crystal & symmetry & method & predicted energy gap [eV] \\
\hline
triclinic RhSbO$_4$·H$_2$O & P$\bar{1}$ & ML-HSE06 & 2.73 \\